Estimated by a model fitted to DFT

monoclinic ZrO2 [P21/c], Al_Zr-Na_i pair | ML-HSE06 (remark: shallow levels aren't counted) | transition level below conduction band (+1/0): 4.51 eV
monoclinic HfO2, nearest-neighbor pair of Sr in place of one Hf atom and Si substituting for O | surrogate HSE06 | binding energy in the neutral charge state: 5.22 eV